Machine-learning estimates for real and hypothetical materials:

ML-r2SCAN on a learned potential's paths run on Ca9Hf4Be6In6O32 in Cmc21, O migration by the vacancy mechanism, charge: -2, path: the easiest finished: migration barrier = 0.91 eV
an ML model of a dielectric-dependent hybrid with spin–orbit coupling run on LaIn0.5Sc0.5O3/CaZrO3, strained to KTaO3 (001) (remark: this method failed a lab check) finished: electron barrier from the first layer into the second = -0.85 eV
ML-r2SCAN run on H in Al at 750 K finished: free energy of segregation to grain boundaries = -0.18 eV
ML-r2SCAN+rVV10 run on bilayer RhSiCl4 (remark: this method failed a lab check) finished: work of separation = 0.184 J/m²
an ML model of the study of a defect (r2SCAN, against HSE06's band edges) run on Sn2GeS4 in P21/m, monoclinic, interstitial Cu (remark: further charges may be stable) finished: defect's formation energy in mid-gap, under the growth that favours it = 0.63 eV
ML-r2SCAN on a learned potential's paths run on Hf2Ti3P2 in C2/m, monoclinic, interstitial Ti (Ti(i)) diffusion, path: the easiest finished: migration barrier = 0.64 eV
ML-r2SCAN+rVV10 with HSE06 band edges run on P212121 ZnO2H2(001)/P-3m1 CaCd2Sb2(10-11) heterojunction finished: valence offset (film less substrate) = -3.91 eV
ML-r2SCAN+rVV10 with HSE06 band edges run on P-3m1 MgI2(0001)/P42/mnm TiO2(100) heterojunction finished: valence offset (film less substrate) = 1.70 eV
ML-r2SCAN+U and HSE06 run on Sr3CaNiO6 in C2/m, monoclinic finished: static dielectric constant = 13.0
ML-r2SCAN run on CsK2Cl3·2H2O in C2/c finished: static dielectric constant = 6.30
ML-r2SCAN run on Hf2TaAlSn3O14 in P21/c finished: mean linear thermal expansion at 300 K = 3.9 ppm/K
ML-r2SCAN run on La31V in P4/mmm, tetragonal finished: formation energy = 0.06 eV per atom
ML-r2SCAN run on TiCo in P4/nmm, tetragonal, neutral vacancy on the Co sublattice, Co-rich finished: formation energy = 1.62 eV
ML-r2SCAN+rVV10 run on P6/mmm YGa2(0001) with a Fm-3m Au(111) overlayer (remark: this method failed a lab check) finished: work of separation = 3.21 J/m²
ML-r2SCAN+D4 run on CeNiIn4 in I-43m, cubic finished: bulk modulus = 72 GPa
ML-r2SCAN run on magnesium nitride (Mg3N2) in R-3m, rhombohedral finished: electronic permittivity = 5.24